ML-r2SCAN gives a neutral Ge vacancy in Pt3Ge2 [Cmcm] (Ge-rich) a formation energy of 1.33 eV. ML-r2SCAN+U gives the neutral O vacancy (V_O) in ScAg3O3 [P-1, No. 2] (under oxygen-rich conditions) a formation energy of 2.43 eV. ML-r2SCAN+rVV10 predicts that the neutral N vacancy (V_N) in ZrSc5N4 [P2/m, No. 10] (under nitrogen-rich conditions) has a formation energy of 4.85 eV. ML-r2SCAN predicts that the neutral O vacancy (V_O) in W3Bi2O12 [Pbcn, No. 60] (under oxygen-rich conditions) has a formation energy of 4.36 eV. ML-r2SCAN gives the neutral La vacancy (V_La) in La5MgP [P4/mmm, No. 123] (under lanthanum-rich conditions) a formation energy of 1.15 eV. ML-r2SCAN predicts that the neutral La vacancy (V_La) in Ga6Ni4La [P-6m2, No. 187] (under lanthanum-rich conditions) has a formation energy of 3.77 eV. ML-r2SCAN gives the neutral La vacancy (V_La) in Rh3IrMg4La3Sr9 [C2/m, No. 12] (under lanthanum-rich conditions) a formation energy of 2.04 eV. ML-r2SCAN+rVV10 predicts that the neutral Sb vacancy (V_Sb) in ordered In0.5Al0.5Sb [I-42d, No. 122] (under antimony-rich conditions) has a formation energy of 3.25 eV. ML-r2SCAN+U gives the neutral Mg vacancy (V_Mg) in TiMgAs2O6 [P3m1, No. 156] (under magnesium-rich conditions) a formation energy of 8.16 eV. ML-r2SCAN predicts that the neutral Ti vacancy (V_Ti) in Pt3Ti5 [Pnma, No. 62] (under titanium-rich conditions) has a formation energy of 1.95 eV. ML-r2SCAN predicts that a neutral Co vacancy in Co2Zn11 [I-43m] (Co-rich) has a formation energy of 0.67 eV. ML-r2SCAN predicts that the neutral Ag vacancy (V_Ag) in AgNb2C [P-3m1, No. 164] (under silver-rich conditions) has a formation energy of 0.95 eV. ML-r2SCAN predicts that the neutral O vacancy (V_O) in WCu2O4 [I41/a, No. 88] (under oxygen-rich conditions) has a formation energy of 4.33 eV. ML-r2SCAN predicts that the neutral Li vacancy (V_Li) in GaCd2LiS4 [I-42m, No. 121] (under lithium-rich conditions) has a formation energy of 4.00 eV. ML-r2SCAN predicts that the neutral N vacancy (V_N) in HfGe2N4 [P-3m1, No. 164] (under nitrogen-rich conditions) has a formation energy of 2.02 eV. ML-r2SCAN predicts that a neutral S vacancy in MgZn26S27 [F-43m] (S-rich) has a formation energy of 3.96 eV.